Formula	Symmetry	System	Method	Result
NaBr(100) deposited on As<sub>2</sub>S<sub>3</sub>(010)	-	-	ML-r²SCAN+rVV10 with HSE06 band edges	valence offset (film less substrate) -0.66 eV
CaMgInF<sub>6</sub>	P-31c	-	ML-r²SCAN+U	formation energy -3.43 eV per atom
CaWO<sub>4</sub>(112) (scheelite structure)–Ag(001) interface	-	-	ML-r²SCAN+rVV10 with HSE06 band edges	electron barrier 1.19 eV
As2Re2H3	P3m1	(0001) surface	ML-r²SCAN	surface energy 0.20 J/m²